{"compound": "La3AgAl3Sn2", "space_group": "P-62m, hexagonal", "method": "ML-DFT-r2SCAN", "ΔEf [eV per atom]": -0.6}
{"compound": "La7Ga2S7O6", "space_group": "P-1, triclinic", "system": "(01-1) face", "method": "ML-DFT-r2SCAN", "ionization potential (IP) [eV]": 4.1}
{"compound": "Hf4BN3", "space_group": "Pm-3m, cubic", "system": "(100) face", "method": "ML-RPBE", "CO adsorption energy using the revised PBE functional of Hammer, Hansen and Nørskov [eV]": -1.1}
{"compound": "TlBiGe2O6", "space_group": "R3m", "method": "ML-DFT-r2SCAN", "electronic part of the relative permittivity at the r²SCAN level": 4.3}
{"compound": "P2S3", "space_group": "I41/a", "method": "ML-HSE06 with spin-orbit coupling", "predicted band gap [eV]": 3.2}
{"compound": "NdCo2Si2", "space_group": "I4/mmm, tetragonal", "method": "ML-DFT-r2SCAN", "shear modulus [GPa]": 95}
{"compound": "Fe2Co3Pt4", "space_group": "C2/m", "method": "ML-DFT-r2SCAN", "plasma energy [eV]": 5.2}
{"compound": "NiIrCl5", "space_group": "C2/m", "method": "ML-r²SCAN+U", "ΔEf [eV per atom]": -0.8}
{"compound": "glassy 63.9SiO2-30.6Ta2O5-5.4Al2O3 (mol%)", "method": "ML-DFT-r2SCAN", "remark": "a learned potential made the glass", "ΔEf [eV per atom]": -2.9}
{"compound": "non-crystalline Ga76Ba24", "method": "ML-DFT-r2SCAN", "remark": "a learned potential made the glass", "energy of formation [eV per atom]": -0.3}
{"compound": "glassy 68.4SiO2-25Al2O3-6.6Sc2O3 (mol%)", "method": "ML-DFT-r2SCAN", "remark": "a learned potential made the glass", "ΔEf [eV per atom]": -3.0}
{"compound": "AgPd4Te8", "space_group": "F-43m", "system": "Te migration by the interstitial mechanism, path: the easiest", "method": "ML-r²SCAN on a learned potential's paths", "barrier height for migration [eV]": 0.3}